# ML estimates

Calculations on CrIr on top of a-HfO₂, with 7 O/nm² at the interface with ML-r2SCAN (remark: a learned potential made the glass; this method failed a lab check) yield a WF_eff of 5.20 eV.
With ML-r2SCAN, we obtain for PtGa on top of a-SiO₂ (remark: a learned potential made the glass; this method failed a lab check) a WF_eff of 4.31 eV.
With ML-r2SCAN, we obtain for NiCo on amorphous SiO2 (remark: a learned potential made the glass; this method failed a lab check) a WF_eff of 4.27 eV.
With ML-r2SCAN, we obtain for crystalline SiC on top of a-HfO₂ (remark: a learned potential made the glass; this method failed a lab check) a WF_eff of 3.93 eV.
Calculations on BiNb on top of a-SiO₂ with ML-r2SCAN (remark: a learned potential made the glass; this method failed a lab check) yield a WF_eff of 4.17 eV.
Calculations on Sc₃Zn on top of a-HfO₂ with ML-r2SCAN (remark: a learned potential made the glass; this method failed a lab check) yield a WF_eff of 3.35 eV.
With ML-r2SCAN, we obtain for HfGa on amorphous HfO2 (remark: a learned potential made the glass; this method failed a lab check) a WF_eff of 3.65 eV.
With ML-r2SCAN, we obtain for crystalline W₃Rh on top of a-HfO₂ (remark: a learned potential made the glass; this method failed a lab check) a WF_eff of 4.16 eV.
Calculations on CaSc on top of a-SiO₂ with ML-r2SCAN (remark: a learned potential made the glass; this method failed a lab check) yield a WF_eff of 2.97 eV.
With ML-r2SCAN, we obtain for crystalline Ni₃Ru on top of a-Al₂O₃, with 7 O/nm² at the interface (remark: a learned potential made the glass; this method failed a lab check) a WF_eff of 6.19 eV.
With ML-r2SCAN, we obtain for crystalline ReCrN2 on amorphous Al2O3 with 2 O/nm² between them (remark: a learned potential made the glass; this method failed a lab check) a WF_eff of 4.54 eV.
Calculations on Ta₃Ba on top of a-SiO₂ with ML-r2SCAN (remark: a learned potential made the glass; this method failed a lab check) yield a WF_eff of 2.87 eV.
Calculations on crystalline Nb₃Al on top of a-ZrO₂ with ML-r2SCAN (remark: a learned potential made the glass; this method failed a lab check) yield a WF_eff of 3.71 eV.
Calculations on ZnNi on top of a-HfO₂ with ML-r2SCAN (remark: a learned potential made the glass; this method failed a lab check) yield a WF_eff of 3.87 eV.
With ML-r2SCAN, we obtain for crystalline TaAuN₂ on top of a-Al₂O₃ (remark: a learned potential made the glass; this method failed a lab check) a WF_eff of 4.77 eV.
Calculations on crystalline AlV on top of a-HfO₂, with 2 O/nm² at the interface with ML-r2SCAN (remark: a learned potential made the glass; this method failed a lab check) yield a WF_eff of 3.83 eV.
Calculations on crystalline OsTa on top of a-HfO₂ with ML-r2SCAN (remark: a learned potential made the glass; this method failed a lab check) yield a WF_eff of 4.11 eV.
Calculations on crystalline NbZr on top of a-ZrO₂ with ML-r2SCAN (remark: a learned potential made the glass; this method failed a lab check) yield a WF_eff of 3.65 eV.
Calculations on Ni₃Bi on top of a-HfO₂, with 7 O/nm² at the interface with ML-r2SCAN (remark: a learned potential made the glass; this method failed a lab check) yield a WF_eff of 5.01 eV.
Calculations on CaMg on top of a-Al₂O₃ with ML-r2SCAN (remark: a learned potential made the glass; this method failed a lab check) yield a WF_eff of 3.29 eV.
With ML-r2SCAN, we obtain for crystalline Ti3YC4 on amorphous Al2O3 with 4.5 O/nm² between them (remark: a learned potential made the glass; this method failed a lab check) a WF_eff of 3.58 eV.
With ML-r2SCAN, we obtain for largely disordered SrZr on amorphous ZrO2 (remark: a learned potential made the glass; this method failed a lab check) a WF_eff of 3.52 eV.
With ML-r2SCAN, we obtain for crystalline Y on top of a-HfSiO₄ (remark: a learned potential made the glass; this method failed a lab check) a WF_eff of 3.65 eV.
Calculations on crystalline MoPdN₂ on top of a-HfO₂ with ML-r2SCAN (remark: a learned potential made the glass; this method failed a lab check) yield a WF_eff of 4.39 eV.
Calculations on Pt3Cr on amorphous ZrO2 with 4.5 O/nm² between them with ML-r2SCAN (remark: a learned potential made the glass; this method failed a lab check) yield a WF_eff of 5.37 eV.
Calculations on crystalline Hf₃Be on top of a-HfO₂ with ML-r2SCAN (remark: a learned potential made the glass; this method failed a lab check) yield a WF_eff of 3.55 eV.
Calculations on crystalline HfTiC₂ on top of a-ZrO₂, with 7 O/nm² at the interface with ML-r2SCAN (remark: a learned potential made the glass; this method failed a lab check) yield a WF_eff of 3.64 eV.
Calculations on V₃Ta on top of a-ZrO₂ with ML-r2SCAN (remark: a learned potential made the glass; this method failed a lab check) yield a WF_eff of 3.91 eV.
Calculations on Re₃Ir on top of a-HfO₂ with ML-r2SCAN (remark: a learned potential made the glass; this method failed a lab check) yield a WF_eff of 4.26 eV.
Calculations on CrMo on top of a-Al₂O₃ with ML-r2SCAN (remark: a learned potential made the glass; this method failed a lab check) yield a WF_eff of 3.99 eV.
With ML-r2SCAN, we obtain for largely disordered AlHf on amorphous HfSiO4 (remark: a learned potential made the glass; this method failed a lab check) a WF_eff of 3.88 eV.
Calculations on AuBe on top of a-ZrO₂ with ML-r2SCAN (remark: a learned potential made the glass; this method failed a lab check) yield a WF_eff of 3.91 eV.